Estimates, from a fitted model

Columns: ML-estimated formation enthalpy [eV/atom]; ML-estimated atomic volume [Å³]; ML-estimated melting point [K]; ML-estimated rigidity modulus [GPa]
Cu1.92O0.9N0.1746Br0.0054: -0.42, 13.17, 1263, 15.5
RbEu2Mg3H11: -0.46, 13.25, 906, 25.3
Cu2.6Sn0.4O4: -0.89, 10.87, 1288, 53
Ir0.3Ru0.7Se2: -0.53, 17.66, 1634, 87
Rb2Eu9MnS12Br7: -2.04, 26.7, 1338, 17.2
RbGaO2: -2.14, 16.41, 1670, 32.8
ordered Li3Te1.5S5.5: -0.69, 21.1, 708, 13.8
Yb3Bi2: -1.00, 32.4, 1675, 24.5